Formula  Symmetry  Case  Method  Remark  Result
ZnBeSiO4  R-3  -  ML-hybrid DFT (HSE06)  -  estimated band gap Eg 6.06 eV
O2Co5Ge(010) surface  Pbam  -  ML-DFT (r2SCAN)  -  specific surface energy 1.09 J m⁻²
I41/amd YPO4(110) on P42/mnm MgSb2O6(100)  -  -  ML-r2SCAN+rVV10 with HSE06 band edges  -  valence band offset Ev(YPO4) − Ev(MgSb2O6) -0.12 eV
amorphous Ga0.6Ta0.4O1.9 on monolayer MoS2  -  -  ML-r2SCAN with hybrid band edges  a learned potential made the glass; this method failed a lab check  conduction-band offset ΔEc (Ga0.6Ta0.4O1.9 relative to MoS2) 1.29 eV
Ca4Al4Cu3AgF24  P2_1/m  -  ML-DFT (r2SCAN)  -  static dielectric constant κ 8.7
(V,Th)Ox-inserted amorphous SiO2/HfO2 (inserted cations: 50% V, 50% Th)  -  -  ML-DFT (r2SCAN)  a learned potential made the glass; this method failed a lab check; the HfO2 is largely crystalline  shift in threshold voltage -0.268 V
SrWF5(001) surface  Cmce  from the bulk band edges  ML-hybrid DFT (HSE06)  -  VBM depth below vacuum 5.77 eV
Ru (10-11) (P6_3/mmc) deposited on CdO (100) (Fm-3m)  -  -  ML-r2SCAN+rVV10  this method failed a lab check  interfacial work of separation 1.98 J m⁻²